Properties predicted by machine learning for possibly hypothetical materials (not first-principles results):

* BiF₆K₂Tl in R3, no. 146: ML-r²SCAN shifted to the HSE06 gap + spin-orbit coupling Abbe number 28.5
* AgI₅K₂Li₂ in P4/ncc, no. 130: ML-r²SCAN+rVV10 shifted to the HSE06 gap Abbe number 23.2
* CoF₆SrZn in P3̄1c, no. 163: ML-r²SCAN+U shifted to the HSE06 gap Abbe number 85
* F₈Mg₂SrZn in Cmmm, no. 65: ML-r²SCAN shifted to the HSE06 gap Abbe number 108
* AsBr₂Cl₆Li₂Tl in Cmcm, no. 63: ML-r²SCAN+rVV10 shifted to the HSE06 gap Abbe number 11.0
* C₃FO₃Tc in I4̄3m, no. 217: ML-r²SCAN+rVV10 shifted to the HSE06 gap Abbe number 18.2
* CsF₇K₂Si in I4/mmm, no. 139: ML-r²SCAN+rVV10 shifted to the HSE06 gap Abbe number 112
* AsCdLiO₄ in Pna2₁, no. 33: ML-r²SCAN shifted to the HSE06 gap Abbe number 43.2
* Na₆O₅Zr in P4₂/mnm, no. 136: ML-r²SCAN shifted to the HSE06 gap Abbe number 26.7
* F₁₀O₂Sn₃Sr in C2/m, no. 12: ML-r²SCAN+rVV10 shifted to the HSE06 gap Abbe number 59.1
* ClH₂N₃Sr₆ in P3̄m1, no. 164: ML-r²SCAN shifted to the HSE06 gap Abbe number 8.4
* C₁₂H₁₄N₂O₇Se in P1̄, no. 2: ML-r²SCAN+rVV10 shifted to the HSE06 gap Abbe number 17.2
* Co₂O₈S₃ in C2/c, no. 15: ML-r²SCAN+U shifted to the HSE06 gap Abbe number 35.7
* BaCaGeS₄ in P2₁/m, no. 11: ML-r²SCAN shifted to the HSE06 gap Abbe number 19.3
* Cl₉FrSb₂Tl₂ in P3̄m1, no. 164: ML-r²SCAN+rVV10 shifted to the HSE06 gap Abbe number 10.4
* C2H7N4SCl in P-1: ML-r²SCAN+rVV10 shifted to the HSE06 gap Abbe number 25.4
* O₆Sr₃Te in R3̄, no. 148: ML-r²SCAN shifted to the HSE06 gap Abbe number 46.7
* Al₆Ca₄O₁₂Se in I4̄3m, no. 217: ML-r²SCAN shifted to the HSE06 gap Abbe number 33.6
* Al₂O₄Sr in P4₁22, no. 91: ML-r²SCAN shifted to the HSE06 gap Abbe number 62.1
* MgO₁₁Ti₅ in Pnma, no. 62: ML-r²SCAN shifted to the HSE06 gap Abbe number 23.1
* C₁₈H₄₂N₄O₄ in P1̄, no. 2: ML-r²SCAN+rVV10 shifted to the HSE06 gap Abbe number 67
* Cl₃Cs₄I₉V₄ in P1, no. 1: ML-r²SCAN+U+rVV10 shifted to the HSE06 gap Abbe number 22.1
* Cs₆Fe₅O₂₀Si₃V₂ in P1̄, no. 2: ML-r²SCAN+U shifted to the HSE06 gap Abbe number 21.9
* CsHoO₁₂P₄ in P2₁/c, no. 14: ML-r²SCAN shifted to the HSE06 gap Abbe number 80
* As₂H₅KO₈ in P2₁/c, no. 14: ML-r²SCAN shifted to the HSE06 gap Abbe number 61.3
* N₅O₆Zn₃ in Cmc2₁, no. 36: ML-r²SCAN shifted to the HSE06 gap Abbe number 18.8
* C₂₆H₄₈N₂O₄ in P1̄, no. 2: ML-r²SCAN+rVV10 shifted to the HSE06 gap Abbe number 46.6
* Bi₄HfO₂₁SrTi₆ in P1̄, no. 2: ML-r²SCAN shifted to the HSE06 gap + spin-orbit coupling Abbe number 20.3
* Ba2As2O7 in C2/m: ML-r²SCAN shifted to the HSE06 gap Abbe number 51.2
* KC4P3 in P-1: ML-r²SCAN shifted to the HSE06 gap Abbe number 10.9
* NaTlInBF8 in Cmm2: ML-r²SCAN shifted to the HSE06 gap Abbe number 49.1
* F₄₀In₈LiMg₆Ru in P1̄, no. 2: ML-r²SCAN shifted to the HSE06 gap Abbe number 70